Properties predicted by machine learning for real and hypothetical materials (not calculations):

Compound; Space group; Case; Theory; Remark; Result
Ba2MgSi3O9; Pmm2; neutral oxygen monovacancy (V_O), O-rich limit; ML-r²SCAN; -; defect formation enthalpy ΔHf 5.67 eV
Er4RuOs; C2/c; -; ML-r²SCAN; -; elastic shear modulus 28.6 GPa
Mo3Ge/GaP(100) Schottky junction; -; -; ML-r²SCAN; -; γ_int 1.16 J m⁻²
amorphous Ta19Te33As48; -; -; ML-r²SCAN; a learned potential made the glass; zero-frequency dielectric constant 21.0